A fitted model's guesses for materials that may not exist:

ML-HSE06+SOC predicts that GaP0.375Sb0.625/Hg0.0625Mg0.9375S on In0.625Ga0.375As(001) (remark: this method failed a lab check) has a hole barrier from the first layer into the second of 2.3 eV.
ML-HSE06+SOC predicts that In0.6875Al0.0625Ga0.25As/Zn0.375Cd0.3125Mg0.3125Se on InP(001) (remark: this method failed a lab check) has a hole barrier from the first layer into the second of 1.1 eV.
ML-HSE06+SOC predicts that In0.8125Ga0.1875As/In0.5Al0.5As on In0.25Ga0.75As(001) (remark: this method failed a lab check) has a hole barrier from the first layer into the second of 0.4 eV.
ML-HSE06+SOC predicts that CdS0.75Te0.25/In0.625Ga0.375As on InP(001) (remark: this method failed a lab check) has a hole barrier from the first layer into the second of -0.6 eV.
ML-HSE06+SOC predicts that In0.25Al0.0625Ga0.6875P/In0.1875Ga0.8125As0.8125P0.1875 on AlAs0.1875P0.8125(001) (remark: this method failed a lab check) has a hole barrier from the first layer into the second of -0.6 eV.
ML-HSE06+SOC gives CdS0.0625Te0.9375/MgTe on MgTe(110) (remark: this method failed a lab check) a hole barrier from the first layer into the second of 0.7 eV.
ML-HSE06+SOC gives Zn0.375Cd0.625Se/Zn0.0625Cd0.5625Mg0.375Se on GaSb(110) (remark: this method failed a lab check) a hole barrier from the first layer into the second of 0.3 eV.
ML-HSE06+SOC predicts that In0.875Al0.125As/InP on GaSb(001) (remark: this method failed a lab check) has a hole barrier from the first layer into the second of 0.2 eV.
ML-HSE06+SOC gives GaP0.25As0.75/In0.125Al0.125Ga0.75As on GaAs(001) (remark: this method failed a lab check) a hole barrier from the first layer into the second of 0.0 eV.
ML-HSE06+SOC gives Al0.4375Ga0.5625As/In0.5Al0.5P on GaAs(001) (remark: this method failed a lab check) a hole barrier from the first layer into the second of 0.5 eV.
ML-HSE06+SOC predicts that In0.625Al0.375As0.6875Sb0.3125/In0.4375Al0.5625Sb on InAs(110) (remark: this method failed a lab check) has a hole barrier from the first layer into the second of -0.5 eV.
ML-HSE06+SOC predicts that In0.0625Al0.125Ga0.8125As0.75P0.25/In0.4375Al0.5625As on In0.375Al0.625As(001) (remark: this method failed a lab check) has a hole barrier from the first layer into the second of 0.3 eV.
ML-HSE06+SOC predicts that InAs/Al0.5Ga0.5As0.5P0.5 on GaAs(001) (remark: this method failed a lab check) has a hole barrier from the first layer into the second of 0.8 eV.
ML-HSE06+SOC predicts that Si0.5Ge0.5/Ge on GaAs(001) (remark: this method failed a lab check) has a hole barrier from the first layer into the second of -0.4 eV.
ML-HSE06+SOC gives In0.25Ga0.75N/In0.0625Al0.3125Ga0.625N on AlN(0001) (remark: this method failed a lab check) a hole barrier from the first layer into the second of 0.5 eV.
ML-HSE06+SOC gives Zn0.6875Cd0.3125S0.125Se0.875/Al0.375Ga0.625As on Zn0.5625Mg0.4375Se(001) (remark: this method failed a lab check) a hole barrier from the first layer into the second of -0.8 eV.
ML-HSE06+SOC predicts that In0.25Ga0.75As0.1875Sb0.8125/InP on GaSb(001) (remark: this method failed a lab check) has a hole barrier from the first layer into the second of 0.8 eV.
ML-HSE06+SOC gives Ge/Zn0.4375Cd0.3125Mg0.25Se on ZnTe(001) (remark: this method failed a lab check) a hole barrier from the first layer into the second of 1.6 eV.
ML-HSE06+SOC predicts that Al0.5Ga0.5As/In0.0625Al0.6875Ga0.25P on GaAs(001) (remark: this method failed a lab check) has a hole barrier from the first layer into the second of 0.4 eV.
ML-HSE06+SOC gives In0.6875Ga0.3125As/Al0.0625Ga0.9375P0.6875Sb0.3125 on InAs0.6875P0.3125(001) (remark: this method failed a lab check) a hole barrier from the first layer into the second of -0.3 eV.
ML-HSE06+SOC gives In0.75Ga0.25As0.25P0.75/InSb on InP(001) (remark: this method failed a lab check) a hole barrier from the first layer into the second of -1.4 eV.
ML-HSE06+SOC gives Si0.5Ge0.5/Cd0.875Mg0.125S0.8125Te0.1875 on GaAs(110) (remark: this method failed a lab check) a hole barrier from the first layer into the second of 1.0 eV.
ML-HSE06+SOC gives InAs/AlAs0.5P0.5 on AlAs0.5625P0.4375(001) (remark: this method failed a lab check) a hole barrier from the first layer into the second of 1.2 eV.
ML-HSE06+SOC predicts that Si0.125Ge0.78125Sn0.09375/GaAs on In0.125Al0.25Ga0.625As(110) (remark: this method failed a lab check) has a hole barrier from the first layer into the second of 0.6 eV.
ML-HSE06+SOC predicts that In0.3125Al0.3125Ga0.375P/GaAs0.8125P0.1875 on Si0.75Ge0.25(001) (remark: this method failed a lab check) has a hole barrier from the first layer into the second of -0.6 eV.
ML-HSE06+SOC predicts that Hg0.125Cd0.875S/In0.9375Al0.0625As0.4375P0.5625 on InP(110) (remark: this method failed a lab check) has a hole barrier from the first layer into the second of -1.1 eV.
ML-HSE06+SOC predicts that AlAs0.4375Sb0.5625/In0.5625Al0.4375As on AlAs(001) (remark: this method failed a lab check) has a hole barrier from the first layer into the second of 0.4 eV.
ML-HSE06+SOC predicts that GaAs0.25P0.75/In0.5625Ga0.4375Sb0.3125P0.6875 on GaP(110) (remark: this method failed a lab check) has a hole barrier from the first layer into the second of -0.9 eV.
ML-HSE06+SOC gives GaAs/AlAs0.8125Sb0.1875 on ZnSe(110) (remark: this method failed a lab check) a hole barrier from the first layer into the second of 0.2 eV.
ML-HSE06+SOC gives ZnSe0.4375Te0.5625/Hg0.0625Cd0.9375S0.125Se0.5625Te0.3125 on ZnTe(001) (remark: this method failed a lab check) a hole barrier from the first layer into the second of 0.2 eV.
ML-HSE06+SOC gives Al0.8125Ga0.1875As0.125Sb0.875/Al0.6875Ga0.3125As on InP(001) (remark: this method failed a lab check) a hole barrier from the first layer into the second of 0.7 eV.
ML-HSE06+SOC predicts that In0.5625Al0.4375As0.3125P0.6875/In0.3125Al0.25Ga0.4375As on GaSb(001) (remark: this method failed a lab check) has a hole barrier from the first layer into the second of -0.3 eV.